{"formula": "Ca5Hg2Ge2P8", "sg": "P-1, No. 2", "case": "(10-2) face", "xc": "ML-r²SCAN+rVV10", "γ_surf [J/m²]": 0.80}
{"formula": "Hf3Zn2N", "sg": "P4132, No. 213", "case": "(221) face", "xc": "ML-DFT-PBEsol", "γ_surf [J/m²]": 2.05}
{"formula": "Cu3In2GaSe6", "sg": "C2, No. 5", "case": "(010) face", "xc": "ML-r²SCAN+rVV10", "γ_surf [J/m²]": 0.54}
{"formula": "LiCd2AlTe4", "sg": "I-4, No. 82", "case": "(110) face", "xc": "ML-DFT-r2SCAN", "γ_surf [J/m²]": 0.35}
{"formula": "Hf3AuN", "sg": "Cmcm, No. 63", "case": "(110) face", "xc": "ML-DFT-PBEsol", "γ_surf [J/m²]": 2.23}
{"formula": "CaSBIr", "sg": "P4/nmm, No. 129", "case": "(001) face", "xc": "ML-DFT-r2SCAN", "γ_surf [J/m²]": 0.40}
{"formula": "V2Cr2Te5", "sg": "P63/mmc, No. 194", "case": "(0001) face", "xc": "ML-r²SCAN+rVV10", "γ_surf [J/m²]": 0.67}
{"formula": "La2BiTaO7", "sg": "C2221, No. 20", "case": "(310) face", "xc": "ML-DFT-r2SCAN", "γ_surf [J/m²]": 0.86}
{"formula": "Li2ZnGeS4", "sg": "Pna21", "case": "(110) surface", "xc": "ML-r²SCAN+rVV10", "γ_surf [J/m²]": 0.49}
{"formula": "Y2MoCrC3", "sg": "Cm", "case": "(11-3) surface", "xc": "ML-DFT-r2SCAN", "γ_surf [J/m²]": 1.74}
{"formula": "MgAl2Zr7N11", "sg": "Cm, No. 8", "case": "(001) face", "xc": "ML-DFT-r2SCAN", "γ_surf [J/m²]": 1.55}
{"formula": "CaY2Bi2", "sg": "R-3m, No. 166", "case": "(01-18) face", "xc": "ML-DFT-r2SCAN", "γ_surf [J/m²]": 0.62}